{"compound": "Ga4AgCu3Y2", "space_group": "P-4m2, tetragonal", "method": "ML-r²SCAN", "resistivity at 300 K [μΩ cm]": 15.7}
{"compound": "Sn6Mn6Y", "space_group": "P6/mmm, hexagonal", "method": "ML-GGA-PBEsol", "resistivity at 300 K [μΩ cm]": 61}
{"compound": "Nb6OsPt", "space_group": "Pm-3", "method": "ML-r²SCAN", "resistivity at 300 K [μΩ cm]": 48}
{"compound": "W3B4", "space_group": "Immm, orthorhombic", "method": "ML-r²SCAN", "resistivity at 300 K [μΩ cm]": 20.1}
{"compound": "InPd3Te2", "space_group": "P6_3/mmc, hexagonal", "method": "ML-r²SCAN", "resistivity at 300 K [μΩ cm]": 33.8}
{"compound": "Co3Fe2", "space_group": "I4/mmm, tetragonal", "method": "ML-GGA-PBEsol", "resistivity at 300 K [μΩ cm]": 2.35}
{"compound": "TaRu3", "space_group": "I4/mmm", "method": "ML-PBEsol + SOC", "resistivity at 300 K [μΩ cm]": 20.6}
{"compound": "Zr3As", "space_group": "P4_2/n, tetragonal", "method": "ML-GGA-PBEsol", "resistivity at 300 K [μΩ cm]": 204}
{"compound": "Re3WC2", "space_group": "Pmmm, orthorhombic", "method": "ML-r²SCAN", "resistivity at 300 K [μΩ cm]": 16.8}
{"compound": "Ta4Hf2C3P3", "space_group": "C2/c, monoclinic", "method": "ML-GGA-PBEsol", "resistivity at 300 K [μΩ cm]": 22.0}
{"compound": "HfFe2B6", "space_group": "P6/mmm, hexagonal", "method": "ML-GGA-PBEsol", "resistivity at 300 K [μΩ cm]": 25.4}
{"compound": "Ca5Co2Ni3Ge3B8", "space_group": "R3m", "method": "ML-r²SCAN", "resistivity at 300 K [μΩ cm]": 43.1}
{"compound": "Ti4CdN3", "space_group": "P6_3/mmc, hexagonal", "method": "ML-r²SCAN", "resistivity at 300 K [μΩ cm]": 51}
{"compound": "NiGdSi2", "space_group": "P4/mmm, tetragonal", "method": "ML-r²SCAN", "resistivity at 300 K [μΩ cm]": 25.6}
{"compound": "SrPtGa", "space_group": "P-6m2", "method": "ML-r²SCAN", "resistivity at 300 K [μΩ cm]": 18.8}
{"compound": "Na3Si7C2", "space_group": "R-3m, rhombohedral", "method": "ML-r²SCAN", "resistivity at 300 K [μΩ cm]": 37.4}
{"compound": "Mn3C2", "space_group": "R-3c, rhombohedral", "method": "ML-r²SCAN", "resistivity at 300 K [μΩ cm]": 52}
{"compound": "Ti2NbAl", "space_group": "P4/mmm", "method": "ML-GGA-PBEsol", "resistivity at 300 K [μΩ cm]": 39.8}
{"compound": "NbWNi6", "space_group": "P4/mmm", "method": "ML-GGA-PBEsol", "resistivity at 300 K [μΩ cm]": 23.7}
{"compound": "Al9Ca6MgTb2", "space_group": "P6/mmm, hexagonal", "method": "ML-r²SCAN", "resistivity at 300 K [μΩ cm]": 37.4}
{"compound": "AuCeP", "space_group": "P2_13, cubic", "method": "ML-r²SCAN", "resistivity at 300 K [μΩ cm]": 136}
{"compound": "Ga2Cr8V6B11H3", "space_group": "Cm, monoclinic", "method": "ML-r²SCAN", "resistivity at 300 K [μΩ cm]": 52}
{"compound": "ZnCuSc", "space_group": "P-62m, hexagonal", "method": "ML-r²SCAN", "resistivity at 300 K [μΩ cm]": 32.0}
{"compound": "Fe3In7ScS6", "space_group": "R-3m, rhombohedral", "method": "ML-r²SCAN", "resistivity at 300 K [μΩ cm]": 127}